Surrogate-model predictions

{"formula": "GaAs", "case": "Lu_int, q = +3, zinc-blende", "xc": "estimated r2SCAN", "migration barrier [eV]": 1.74}